Estimates, from a fitted model

Columns: ML-estimated Vickers hardness [gigapascals]; ML-estimated Young's modulus [GPa]
Pt0.99Zn0.0008Pd0.0792Se2: 1.49, 72
Mg2GdTaO6: 9.1, 216
KSn3P3: 2.26, 41.0
FeTe2H7N3: 1.19, 28.1
Ta0.97V0.03C (Fm-3m, No. 225): 24.4, 511
ZrTiWC3: 27.5, 470
FeMo4S8: 6.9, 149
AuAgNiPt: 2.53, 140
PdTe0.82Bi0.18 (P6_3/mmc, No. 194): 2.40, 69
Ta2ZrO7: 9.3, 231
BaSiBi2S6: 2.05, 49.6
BaIn2GeSe6: 3.13, 44.0
La2Pt0.15C2.799: 6.7, 109
RbLi7Ge2O8: 4.21, 95
AuSbTe0.05Se0.95: 2.50, 49.4
CeHfTa: 2.43, 81
Hg0.9Ni0.1Se: 0.72, 39.4
In8Ti11: 4.10, 136
Sc2Ir4Rh2B: 7.9, 303
CuMnRu: 3.57, 212
Zr3Tc4: 7.3, 146
Ge0.8Sn0.2: 5.1, 95
K5Rh3F14: 2.06, 46.8
Ti0.93Ta0.07: 2.60, 107
BaLaCuCl3: 1.53, 40.9
Na2Dy3S5: 2.64, 83
TmTeHO4: 4.26, 77
Sc5Ga3NiGeRh: 6.8, 136
Zr0.7Nd0.3C0.82: 13.4, 263
Ti0.76Hf0.24C: 27.8, 440
YbAl6: 3.22, 110
EuSmCuN3: 7.9, 163